# Estimates from a network trained on simulations for possibly hypothetical materials (not simulated directly)

Q: What does ML-r2SCAN+rVV10 with HSE06 band edges give for hexagonal Al₅C₃N (0001) covered by A-Nd₂O₃ (0001) (remark: 4f levels left out)?
A: The hole barrier from the film into the substrate is -2.16 eV.

Task: estimate the ML-r2SCAN+rVV10 with HSE06 band edges result for cubic Ca₃BiN (100) covered by monoclinic ZrS₃ (001).
Answer: hole barrier from the film into the substrate -1.94 eV

Task: estimate the ML-r2SCAN+rVV10 with HSE06 band edges result for cubic Mg₂Sn (110) covered by orthorhombic BaNb₂O₆ (010), lattice match 3.
Answer: hole barrier from the film into the substrate -4.30 eV

Q: What does ML-r2SCAN+rVV10 with HSE06 band edges give for F-43m BeS(110) on R-3m MgAl2Se4(0001)?
A: The hole barrier from the film into the substrate is -1.76 eV.

Q: What does ML-r2SCAN+rVV10 with HSE06 band edges give for rhombohedral BaSnF₆ (11-20) covered by InSe (0001) [P-6m2]?
A: The hole barrier from the film into the substrate is 5.39 eV.

Task: estimate the ML-r2SCAN+rVV10 with HSE06 band edges result for rhombohedral perovskite CsGeI₃ (11-20) covered by α-GaF₃ (10-14).
Answer: hole barrier from the film into the substrate -6.42 eV

Task: estimate the ML-r2SCAN+rVV10 with HSE06 band edges result for trigonal La₂O₂S (0001) covered by rhombohedral RbSmO₂ (10-14) (remark: 4f levels left out).
Answer: hole barrier from the film into the substrate -0.48 eV

Q: What does ML-r2SCAN+rVV10 with HSE06 band edges give for hexagonal ZnO (0001)A covered by hexagonal ZnO (0001)B?
A: The hole barrier from the film into the substrate is -0.13 eV.

Q: What does ML-r2SCAN+rVV10 with HSE06 band edges give for F-43m ZnSe(111)A on C2/c MgGeO3(110)?
A: The hole barrier from the film into the substrate is 3.00 eV.

Q: What does ML-r2SCAN+rVV10 with HSE06 band edges give for I4122 CdAs2(100) on P41212 TeO2(101)?
A: The hole barrier from the film into the substrate is 2.42 eV.

Task: estimate the ML-r2SCAN+rVV10 with HSE06 band edges result for P63/mmc CaIn2P2(0001) on P4/mmm K2PdCl4(001).
Answer: hole barrier from the film into the substrate 2.14 eV

Task: estimate the ML-r2SCAN+rVV10 with HSE06 band edges result for cubic Si (100) covered by orthorhombic Ca₂Ge (001).
Answer: hole barrier from the film into the substrate 0.50 eV

Task: estimate the ML-r2SCAN+rVV10 with HSE06 band edges result for cubic BaSnO₃ (100) covered by trigonal Sm₂O₂S (01-11) (remark: 4f levels left out).
Answer: hole barrier from the film into the substrate 1.32 eV

Q: What does ML-r2SCAN+rVV10 with HSE06 band edges give for cubic CdS (110) covered by cubic Cs₂PtCl₆ (111)?
A: The hole barrier from the film into the substrate is -1.40 eV.

Task: estimate the ML-r2SCAN+rVV10 with HSE06 band edges result for Fm-3m NaBr(110) on P42/mnm TiO2(100).
Answer: hole barrier from the film into the substrate 0.68 eV

Task: estimate the ML-r2SCAN+rVV10 with HSE06 band edges result for orthorhombic Sr₃Sn₂O₇ (100) covered by zinc-blende BN (100).
Answer: hole barrier from the film into the substrate 2.47 eV

Task: estimate the ML-r2SCAN+rVV10 with HSE06 band edges result for Pnma ScAlO3(100) on I-42d CuInS2(101).
Answer: hole barrier from the film into the substrate -2.87 eV

Task: estimate the ML-r2SCAN+rVV10 with HSE06 band edges result for trigonal SrMg₂Sb₂ (0001) covered by cubic HgF₂ (100).
Answer: hole barrier from the film into the substrate -2.28 eV

Q: What does ML-r2SCAN+rVV10 with HSE06 band edges give for orthorhombic RuSb₂ (101) covered by β-ThCl₄ (100)?
A: The hole barrier from the film into the substrate is -3.50 eV.

Task: estimate the ML-r2SCAN+rVV10 with HSE06 band edges result for defect chalcopyrite ZnIn₂Se₄ (100) covered by monoclinic As₂Te₃ (001).
Answer: hole barrier from the film into the substrate 1.46 eV

Task: estimate the ML-r2SCAN+rVV10 with HSE06 band edges result for P3121 Se(10-10) on P4/nmm CaHI(001).
Answer: hole barrier from the film into the substrate 1.32 eV

Q: What does ML-r2SCAN+rVV10 with HSE06 band edges give for rhombohedral In₂O₃ (0001) covered by zircon-type NbBO₄ (100)?
A: The hole barrier from the film into the substrate is -1.31 eV.

Task: estimate the ML-r2SCAN+rVV10 with HSE06 band edges result for cubic InP (111)A covered by cubic RuSe₂ (100), lattice match 2.
Answer: hole barrier from the film into the substrate -0.33 eV

Task: estimate the ML-r2SCAN+rVV10 with HSE06 band edges result for tetragonal La₂O₂Te (103) covered by cubic InP (100).
Answer: hole barrier from the film into the substrate 0.20 eV

Q: What does ML-r2SCAN+rVV10 with HSE06 band edges give for R-3m Ba3Nb2O8(01-15) on Pm-3m BaSnO3(100)?
A: The hole barrier from the film into the substrate is -0.48 eV.

Q: What does ML-r2SCAN+rVV10 with HSE06 band edges give for hexagonal InGaO₃ (10-12) covered by cubic KBr (100)?
A: The hole barrier from the film into the substrate is 0.85 eV.

Q: What does ML-r2SCAN+rVV10 with HSE06 band edges give for R-3m NaHoS2(0001) on P63/mmc WSe2(0001) (remark: 4f levels left out)?
A: The hole barrier from the film into the substrate is 0.68 eV.

Q: What does ML-r2SCAN+rVV10 with HSE06 band edges give for orthorhombic perovskite BaTiO₃ (100) covered by tetragonal CaMoO₄ (001), lattice match 2?
A: The hole barrier from the film into the substrate is -1.42 eV.

Task: estimate the ML-r2SCAN+rVV10 with HSE06 band edges result for tetragonal AlGaAs₂ (100) [zincblende (110)] covered by sulvanite-type Cu₃VSe₄ (110), lattice match 2.
Answer: hole barrier from the film into the substrate -0.10 eV

Q: What does ML-r2SCAN+rVV10 with HSE06 band edges give for orthorhombic K₂PtS₂ (001) covered by cubic Ge (100)?
A: The hole barrier from the film into the substrate is 0.98 eV.

Q: What does ML-r2SCAN+rVV10 with HSE06 band edges give for R-3m KLaO2(10-14) on Pnma GdGaO3(110) (remark: 4f levels left out)?
A: The hole barrier from the film into the substrate is 1.09 eV.

Q: What does ML-r2SCAN+rVV10 with HSE06 band edges give for rhombohedral CdCN₂ (01-12) covered by cubic RbCl (110)?
A: The hole barrier from the film into the substrate is -2.04 eV.